# Neural-network predictions for known or invented materials (not first-principles results)

## a-Hf0.8Al0.2O1.16N0.5/GaN
ML-r²SCAN with hybrid band edges results
remark: a learned potential made the glass; this method failed a lab check
ΔE_c (Hf0.8Al0.2O1.16N0.5 relative to GaN): 1.23 eV

## tetragonal intermetallic La2TlAl in P4/mmm, No. 123, (212)-oriented surface
ML-r²SCAN results
work function: 3.05 eV

## monoclinic In7Ag3Se12 (indium silver selenide) in P2/c, No. 13
ML-r²SCAN+rVV10 results
m_e*: 0.123 m0

## ZnxCd1−xS (x = 0.8125)–AlAs1−xSbx (x = 0.0625) heterointerface (substrate: Zn0.75Cd0.25Se(001))
ML-HSE06 + spin-orbit coupling results
remark: this method failed a lab check
valence-band offset (Zn0.8125Cd0.1875S minus AlAs0.9375Sb0.0625): -1.04 eV

## rhombohedral Pb4AlSb3O13 in R3m, No. 160
ML-r²SCAN results
rigidity modulus: 85 GPa

## amorphous Zr0.9Ge0.1O2 on SiGe
ML-r²SCAN with hybrid band edges results
remark: a learned potential made the glass; this method failed a lab check
ΔE_c (Zr0.9Ge0.1O2 relative to SiGe): 1.53 eV

## non-crystalline 68.2SiO2-13.6Ta2O5-18.2CaO (mol%)
ML-r²SCAN results
remark: a learned potential made the glass
ε_s: 7.6

## Sc4Sn3Se in Cmmm
ML-r²SCAN results
enthalpy of formation: -0.94 eV per atom